Values estimated by a neural network for materials that may not exist (not simulated directly)

In0.5Al0.125Ga0.375As0.125Sb0.875/In0.875Al0.125As0.125Sb0.875, coherently strained to (001)-oriented In0.5Al0.125Ga0.375As0.125Sb0.875 / ML-HSE06 with spin–orbit coupling (remark: this method failed a lab check) / VBO (In0.5Al0.125Ga0.375As0.125Sb0.875 − In0.875Al0.125As0.125Sb0.875): -0.10 eV
AlAs0.1875P0.8125/Zn0.875Mg0.125Te, coherently strained to (110)-oriented GaP / ML-HSE06 with spin–orbit coupling (remark: this method failed a lab check) / VBO (AlAs0.1875P0.8125 − Zn0.875Mg0.125Te): -1.27 eV